Rough figures, taken from calculations and perturbed at random

compound; symmetry; case; theory; remark; result
HfO2; Pca21; Sr_Hf substitutional defect as a nearest neighbour of one La atom in place of a host Hf atom; approximate HSE06; the host may rearrange around La_Hf–Sr_Hf(0); location of ε(0/-1) above the valence band edge 0.96 eV
4H-SiC; P63mc; chlorine substituting for carbon; approximate HSE06; -; ε(+3/+2) − E_V 1.99 eV
monoclinic ZrO2; P21/c; nearest-neighbor pair of a Mg atom occupying a Zr site and substitutional C on the O sublattice; approximate HSE06; -; +4/+2 level, VBM-referenced 2.49 eV
HfZrO4; Pc; Si substituting for Hf and Si on the Hf sublattice side by side, an ordered alloy; approximate HSE06; -; +1/0 level, VBM-referenced 1.08 eV
diamond cubic Si; Fd-3m; C_Si-Zn_Si complex; approximate HSE06; -; energy of the -1/-2 transition above the valence band top 0.79 eV
α-quartz SiO2; -; Mg on Si's site next to N on O's site; approximate HSE06; "Mg_Si–N_O(-3) may not be converged; Mg_Si–N_O can rearrange into a lower defect"; -2/-3 thermodynamic level (from VBM) 5.43 eV
sapphire (Al2O3); -; germanium substituting for aluminum paired with a zinc atom occupying an aluminum site; approximate HSE06; "some electrons of Ge_Al–Zn_Al(-4) may be the host's own; Ge_Al–Zn_Al(-4) may not be converged"; ε(-2/-4) referenced to the valence band edge 7.48 eV